- La2BeAl2O7 (P-42_1m): ML-r2SCAN and HSE06 static dielectric constant 12
- CaLa3Al8 (P3m1), interchange of one Ca atom and one Al atom, charge: 0: ML-r2SCAN antisite pair formation energy (nearby sites) 1.6 eV
- BaEuPt (0001) (R-3m): ML-r2SCAN+rVV10 work function φ 2.5 eV
- TiNi9Al2 (P4/mmm), Ti vacancy (V_Ti) diffusion, path: the easiest: ML-r2SCAN on a learned potential's paths migration energy 2.1 eV
- BaTi4O9 (Pmmn), Nb_Ti defect: ML-HSE06 (remark: further charges may be stable) (0/1+) charge transition level above the VBM 3.9 eV
- Ni2Si on GaN(0001): ML-r2SCAN with HSE06 band edges (remark: this method failed a lab check) Schottky barrier Φn 1.1 eV
- FeZn3 (110) (Pm-3m): ML-r2SCAN work function φ 4.3 eV
- Mn8NiN4 (C2/m): ML-r2SCAN bulk resistivity at room temperature 106 μΩ-cm
- Hf7ZrO16 (P-1), Nb_Zr defect: ML-HSE06 (remark: further charges may be stable) (1−/0) charge transition level above the VBM 4.3 eV
- LuCoSi (Pnma): ML-r2SCAN ΔEf -0.7 eV per atom
- B12H10BrCuS6 (P-1): ML-HSE06 estimated electronic band gap 3.4 eV
- GaAs1−xSbx (x = 0.5625)/GaP1−xSbx (x = 0.3125) heterostructure, pseudomorphic on GaSb(001): ML-HSE06+SOC (remark: this method failed a lab check) band offset VBM(GaAs0.4375Sb0.5625) − VBM(GaP0.6875Sb0.3125) 0.0 eV
- MgCu2-type SrPt2 (210): ML-r2SCAN work function φ 3.2 eV
- CdGaSbSe (R3m), Li_Cd defect: ML-DD-RSH-CAM (remark: further charges may be stable) (1−/0) charge transition level above the VBM 0.0 eV
- Al4CdCuAsS6 (Cmce), 300 K: ML-r2SCAN phonon thermal conductivity of the isotopically pure crystal 4 W/(m·K)
- KC7Bi3 (P6/m): ML-r2SCAN+rVV10 ΔEf 0.0 eV per atom